Rough figures, taken from calculations and perturbed at random

When the Vac_Hf-S_O associate in monoclinic HfO₂ (space group P2₁/c) is calculated with approximate HSE06 hybrid DFT (remark: the host may rearrange around S_O–v_Hf(+4); S_O–v_Hf can rearrange into a lower defect; the host may rearrange around v_Hf(0)), the pair binding energy (> 0 is attractive) for S_O⁴⁺ + Vac_Hf⁰ ⇌ (S_O-Vac_Hf)⁴⁺ is 8.4 eV.